Estimated by a model fitted to DFT

compound & method & remark & result \\
\hline
R-3m PdCoO2(01-15) on I-42d AgAlTe2(101) & ML-r2SCAN+rVV10 & this method failed a lab check: work of separation & work of interfacial separation 1.5 J/m2 \\
RbSmS2 (10-14) [R-3m] with a CaMg2Bi2 (0001) [P-3m1] overlayer & ML-r2SCAN+rVV10 & - & work of interfacial separation 0.8 J/m2 \\
Pbam Y4C5(010) on Fm-3m KCl(100) & ML-r2SCAN+rVV10 & this method failed a lab check: work of separation & work of interfacial separation 0.5 J/m2 \\
WSi2 (101) [I4/mmm] with a Ti (10-10) [P63/mmc] overlayer & ML-r2SCAN+rVV10 & - & work of interfacial separation 4.5 J/m2 \\
ThRh3 (100) [Pm-3m] with a ScPt (111) [Pm-3m] overlayer & ML-r2SCAN+rVV10 & - & work of interfacial separation 4.2 J/m2 \\
WSe2 (0001) [P63/mmc] with a ScGe (001) [Cmcm] overlayer & ML-r2SCAN+rVV10 & this method failed a lab check: work of separation & work of interfacial separation 0.5 J/m2 \\
Pt2Si (100) [I4/mmm] with an Ir2Si (100) [Pnma] overlayer & ML-r2SCAN+rVV10 & - & work of interfacial separation 3.9 J/m2 \\
Zr2Ni (101) [I4/mcm] with a Cd (0001) [P63/mmc] overlayer & ML-r2SCAN+rVV10 & - & work of interfacial separation 2.3 J/m2 \\
MoB2 (10-11) [R-3m] with an YbIn (100) [Pm-3m] overlayer & ML-r2SCAN+rVV10 & - & work of interfacial separation 3 J/m2 \\
BaAg2 (011) [Imma] with an Ag (100) [Fm-3m] overlayer & ML-r2SCAN+rVV10 & - & work of interfacial separation 1.5 J/m2 \\
PtTe2 (0001) [P-3m1] with a Co (0001) [P63/mmc] overlayer & ML-r2SCAN+rVV10 & - & work of interfacial separation 1.7 J/m2 \\
ScB2 (11-20) [P6/mmm] with a ScB12 (110) [Fm-3m] overlayer & ML-r2SCAN+rVV10 & - & work of interfacial separation 4.5 J/m2 \\
Sc2Si2O7 (110) [C2/m] with a NiGe (101) [Pnma] overlayer & ML-r2SCAN+rVV10 & this method failed a lab check: work of separation & work of interfacial separation 0.9 J/m2 \\
Sr (001)/Sr-terminated SrVO3 (001) (cubic perovskite type) stack & ML-r2SCAN+rVV10 & this method has passed no lab check, and failed one on pairs that react & work of separation (WoS) 0.9 J/m2 \\
PtSi (101) [Pnma] with a Cu (100) [Fm-3m] overlayer & ML-r2SCAN+rVV10 & - & work of interfacial separation 3 J/m2 \\
YOF (0001) [R-3m] with an YGa2 (0001) [P6/mmm] overlayer & ML-r2SCAN+rVV10 & this method failed a lab check: work of separation & work of interfacial separation 0.8 J/m2 \\